Estimates for ideal, clean interfaces

With ML-predicted r²SCAN+rVV10, we obtain for Pt(001) on PtSi(210) (MnP structure) (remark: this method has passed no lab check, and failed one on pairs that react) an interfacial work of separation of 3.67 J/m^2.